Task: estimate the ML-HSE06 result for Zn3O(SO4)2 in Cmcm (remark: without LO-TO splitting).
Answer: top optical phonon 1236 cm-1

Task: estimate the ML-r²SCAN+rVV10 result for Zn₄Ge₃As₄S₁₀ in #13 (remark: without LO-TO splitting).
Answer: top optical phonon 407 cm-1

Q: What does ML-r²SCAN+rVV10 give for RbY₅Se₈ in #12 (remark: without LO-TO splitting)?
A: The top optical phonon is 236 cm-1.

Task: estimate the ML-r2SCAN result for Fe2VB2 in Cmmm (remark: without LO-TO splitting).
Answer: top optical phonon 832 cm-1